Properties predicted by machine learning.

With ML-r²SCAN+rVV10, we obtain for the (401) surface of Cu3Mg3MnO8 [C2/m] a surface formation energy of 1.18 J/m^2.

Calculations on the (100) facet of Co₆FeMn [P4/mmm] with ML-DFT-r2SCAN yield a surface formation energy of 2.51 J/m^2.

Calculations on the (110) facet of barium telluride [Pm-3m] with ML-r²SCAN+rVV10 yield a surface formation energy of 0.52 J/m^2.

With ML-r²SCAN+rVV10, we obtain for the (10-10) facet of Na₃Ge₉Sb₃Te₁₀Se₅ [P6₃] a surface formation energy of 0.40 J/m^2.

With ML-DFT-r2SCAN, we obtain for the (10-1) facet of VGaMnO₅ [P-1] a surface formation energy of 0.72 J/m^2.

With ML-r²SCAN+D4, we obtain for the (001) facet of Sc₅O₇I [Ibca] a surface formation energy of 0.63 J/m^2.

Calculations on the (110) facet of Al₂Ir₃Fe [P4/mmm] with ML-DFT-r2SCAN yield a surface formation energy of 2.23 J/m^2.

Calculations on the (211) facet of In₂CuLiSe₄ [I-4] with ML-r²SCAN+rVV10 yield a surface formation energy of 0.63 J/m^2.